# Approximate values from a learned model for real and hypothetical materials (not simulated directly)

| formula | symmetry | case | method | E_vac − E_VBM [eV] |
|---|---|---|---|---|
| Rb2KInSb2 | Ibam | (021) surface | ML-r2SCAN+rVV10 | 3.0 |